a-Fe2NH2 (density 1.892 g/cm³)
functional: ML-r2SCAN+rVV10
remark: a learned potential made the glass
Young modulus: 101 GPa

amorphous zirconium titanium lanthanum oxide (Zr0.42Ti0.32La0.26O1.87)
functional: ML-r2SCAN+rVV10
remark: a learned potential made the glass
Young modulus: 113 GPa

a-Te-Se-Ge (22 at.% Se and 15 at.% Ge, balance Te)
functional: ML-r2SCAN+rVV10
remark: a learned potential made the glass
Young modulus: 17.9 GPa

amorphous Ti55B37La8 oxide
functional: ML-r2SCAN+rVV10
remark: a learned potential made the glass
Young modulus: 90 GPa

a-HfAlBON (16.1 at.% Hf, 11.9 at.% Al, 10.3 at.% B, 54.3 at.% O and 7.4 at.% N)
functional: ML-r2SCAN+rVV10
remark: a learned potential made the glass
Young modulus: 133 GPa

a-TaYBON (14 at.% Ta, 13.6 at.% Y, 8.2 at.% B, 57.1 at.% O and 7.1 at.% N)
functional: ML-r2SCAN+rVV10
remark: a learned potential made the glass
Young modulus: 101 GPa

a-Ni-Te-Ga (9 at.% Te and 5 at.% Ga, balance Ni)
functional: ML-r²SCAN
remark: a learned potential made the glass; the modulus is about 15% above a fully relaxed glass's
Young modulus: 103 GPa

amorphous germanium gallium indium oxide (Ge0.61Ga0.3In0.09O1.805)
functional: ML-r2SCAN+rVV10
remark: a learned potential made the glass
Young modulus: 70 GPa

amorphous lead germanium hafnium silicon oxide (Pb0.35Ge0.27Hf0.26Si0.12O1.65)
functional: ML-r2SCAN+rVV10
remark: a learned potential made the glass
Young modulus: 58 GPa

Co-Zr-P metallic glass (13 at.% Zr and 10 at.% P, balance Co)
functional: ML-r²SCAN
remark: a learned potential made the glass; the modulus is about 15% above a fully relaxed glass's
Young modulus: 148 GPa

a-C:H (32 at.% H, density 1.821 g/cm³)
functional: ML-r2SCAN+rVV10
remark: a learned potential made the glass
Young modulus: 128 GPa

a-Si-B-Ge-C (25 at.% B, 17 at.% Ge and 6 at.% C, balance Si)
functional: ML-r²SCAN
remark: a learned potential made the glass; the modulus is about 15% above a fully relaxed glass's
Young modulus: 109 GPa